Machine-learning estimates, not calculations

Formula; Space group; Case; Theory; Migration barrier [eV]
SiC; P6₃mc; C-vacancy-assisted migration of C-site Nb, 4H, q = 0; ML-r²SCAN; 5.09
La₂O₃; P3̄m1; O-vacancy-assisted migration of O-site Ga, hexagonal, q = -1; ML-predicted r²SCAN; 2.63
CaF₂; Fm3̄m; F-vacancy-assisted migration of F-site Br, fluorite-type, q = -1; ML-HSE; 3.48
ZrO2; P42/nmc; Pd migration by the interstitial mechanism, tetragonal, charge 0; ML-predicted r²SCAN; 1.41
GaP; F4̄3m; Nᵢ migration, zinc-blende, q = -1; surrogate r²SCAN; 1.31
TiO₂; P4₂/mnm; Fᵢ migration, rutile, q = -1; ML-predicted r²SCAN; 0.6
Ge; Fd3̄m; Taᵢ migration, diamond-cubic, q = +1; ML-predicted r²SCAN; 1.67
MgO; Fm-3m; Br migration by the interstitial mechanism, rock-salt, charge +3; ML-r²SCAN; 2.15